Surrogate-model predictions

According to ML-predicted r2SCAN+rVV10, Fm-3m AcH2(111) on Fm-3m PbS(100) (remark: this method failed a lab check: work of separation) has a work of separation (WoS) of 1.33 J/m2.
At the ML-predicted r2SCAN+rVV10 level, the Zn(0001)/NaMgF₃(010) interface (remark: this method failed a lab check: work of separation) shows a work of separation (WoS) of 0.44 J/m2.
At the ML-predicted r2SCAN+rVV10 level, Zr(0001) on BaWO4(101) (scheelite structure) (remark: this method failed a lab check: a work of adhesion's change between two substrates) shows an interfacial cleavage energy of 1.01 J/m2.
According to ML-predicted r2SCAN+rVV10, the In(101)/BiO₂(100) interface (remark: this method failed a lab check: work of separation) has a work of separation (WoS) of 1.92 J/m2.